Within ML-r2SCAN+rVV10, amorphous Ge19Sb6S50Te25 (remark: a learned potential made the glass) is found to have a ρ of 3.79 g cm⁻³.

Within ML-DFT-r2SCAN, amorphous 49.3In2O3-31.3SiO2-19.4ZnO (mol%) (remark: a learned potential made the glass) is found to have a static dielectric constant ε_0 of 13.1.

Within ML-r2SCAN with HSE06's shift, amorphous Hf81Fe12Sr7 oxide (remark: a learned potential made the glass; this method failed a lab check) is found to have a predicted Tauc band gap of 4.62 eV.

amorphous Cu30Zr48Ge22 was studied in ML-DFT-r2SCAN (remark: a learned potential made the glass), where its ρ equals 7.08 g cm⁻³.

MoNiO4 [C2/m] was studied in ML-r2SCAN+U, with HSE06's ε∞, where its low-frequency dielectric constant equals 9.4.

the CeO2 (110)–In (101) interface was studied in ML-r2SCAN+rVV10 with HSE06 band edges, where its Schottky barrier to the conduction band equals 0.83 eV.

Within ML-r2SCAN+rVV10 and HSE06, RbFeSe2 [C2/m] is found to have a clamped-ion dielectric permittivity ε(∞) of 5.12.

Within ML-r2SCAN+rVV10, monoclinic B11H22N2S4 [P21, No. 4] is found to have a hole eff. mass of 12.9 m_e.

Al7Au8O3 [R-3m] was studied in ML-DFT-r2SCAN, where its bulk modulus B equals 138 GPa.

Within an ML model of a learned potential, amorphous Si0.72Al0.19La0.05Y0.04O1.697N0.108 is found to have a ρ of 2.69 g cm⁻³.

rhombohedral CaYMg2Au4 intermetallic [R-3m, No. 166] was studied in ML-DFT-r2SCAN, where its modulus of rigidity (G) equals 24.5 GPa.

Within ML-r2SCAN+U, SrCuMn2O5 [Pnma] is found to have a low-frequency dielectric constant of 14.9.